Q: What does ML-HSE06 + spin-orbit coupling give for the ZnxCd1−xSe (x = 0.4375)/In0.125Al0.875As0.625Sb0.375 heterojunction grown on Zn0.5Cd0.5Se(001) (remark: this method failed a lab check)?
A: The ΔEv (first layer relative to the second layer) is -1.0 eV.

Q: What does ML-r2SCAN+rVV10 give for Hf2Cu2Ag2AsSe8 (P2/m, #10)?
A: The plasma energy ħω_p is 2.1 eV.